Output of a DFT surrogate (not calculations):

compound	symmetry	system	theory	remark	E(+1/0) - E$_{VBM}$ [eV]
CaYCuTeSe2	Cmcm	La on Ca's site	ML-r²SCAN+rVV10 with HSE06 band edges	further charges may be stable	1.37